Estimates for ideal, clean interfaces

Crystal; Theory; Remark; Interface separation energy [J/m2]
Fm-3m Al(111) on F-43m BeSe(110); ML-predicted r2SCAN+rVV10; this method failed a lab check: work of separation; 0.3
Ca₃SnO (110) (Pm-3m)/Ba₃Nb₂O₈ (01-12) (R-3m) interface; ML-predicted r2SCAN+rVV10; -; 0.7